Rough figures, taken from calculations and perturbed at random

| crystal | symmetry | system | theory | remark | result |
|---|---|---|---|---|---|
| monoclinic HfO2 | - | nitrogen at the oxygen position next to titanium at the hafnium position (N_O–Ti_Hf) | approximate HSE06 | the host may rearrange around N_O–Ti_Hf(+5) | transition level above valence band (+5/+3) 0.7 eV |
| monoclinic ZrO2 | P21/c | lanthanum at the zirconium position next to niobium at the zirconium position (La_Zr–Nb_Zr) | approximate HSE06 | the host may rearrange around La_Zr–Nb_Zr(+2) | transition level above valence band (+2/+1) 0.41 eV |